According to ML-GW (G0W0@r²SCAN), ZnSiSe2 in Pnma has an estimated E_g of 2.34 eV.

At the ML-r²SCAN level, ThNi2Si2 in I4/mmm shows a formation enthalpy of -0.85 eV atom⁻¹.

According to ML-r²SCAN, the Ga impurity in Ti at T = 700 K has a grain boundary segregation free energy of -0.25 eV.

At the ML-r²SCAN with HSE06's shift level, a-Ti0.61Nb0.39O2.195 (remark: a learned potential made the glass; this method failed a lab check) shows an estimated optical gap E_opt from Tauc extrapolation of 4.05 eV.

At the ML-r²SCAN level, Li3Zn in Pm-3m, #221 shows an estimated E_g of 0.00 eV.

At the ML-HSE06 level, Sb on Ge's site in Cd2GeSiP4 in I-4 (remark: further charges may be stable) shows a (+1/0) thermodynamic transition level above the valence band edge of 1.60 eV.

At the ML-r²SCAN level, the (11-20) surface of BaLa2O2 in P3m1, #156 shows a surface energy γ of 0.50 J/m2.

According to ML-r²SCAN+rVV10, the MgF2 (101)/Ru (0001) interface (remark: this method failed a lab check) has a work of separation (WoS) of 0.68 J/m2.